Surrogate-model predictions

| formula | theory | remark | interfacial work of separation [J m-2] |
|---|---|---|---|
| P4/mmm CoPt(101) grown on Fm-3m CdF2(110) | ML-predicted r2SCAN+rVV10 | this method failed a lab check: work of separation | 1.08 |
| P42/mnm IrO2(100) grown on P-62m Pd2Ge(10-10) | ML-predicted r2SCAN+rVV10 | - | 2.16 |
| Cmc21 Gd3GaO6(110) grown on I4/mmm BaO2(110) | ML-predicted r2SCAN+rVV10 | - | 0.98 |
| P63/mmc ZrNi3(10-10) grown on Fm-3m Cu(110) | ML-predicted r2SCAN+rVV10 | - | 3.75 |